Estimates, from a fitted model

For each compound: ML-estimated elastic stiffness constant C12 [GPa]; ML-estimated melting temperature T_m [K]; ML-estimated volume per atom [Å³]
tetragonal Cu2LuO2C (I4/mmm) is 80, 1538, 12.09
HfO9Ti2Y2 is 115, 2139, 12.02
YTlF6 is 42.2, 980, 12.70
Ir3Sb7 is 67, 1611, 22.5
HgCl0.97I0.03 is 16.9, 517, 27.7
Fe0.62Cr0.38 is 115, 1566, 11.73
KCl0.8Br0.2 is 7.3, 1005, 32.1
As3GaMo is 57, 1264, 19.00
Co0.8Mn0.2 is 141, 1645, 11.67
vanadium digermanide is 49.6, 1442, 14.89
SnCd2 is 36.7, 522, 25.5
Mg3K4Ge11O27 is 55, 1444, 13.63
MgNa5I3Cl4 is 13.7, 815, 27.8
K3Zr2Al3O10 is 71, 1808, 14.04
rhombohedral Al4Ba3O9 (R3) is 65, 2062, 15.76
Pb10ZrY2As6O31 is 36.0, 1325, 15.37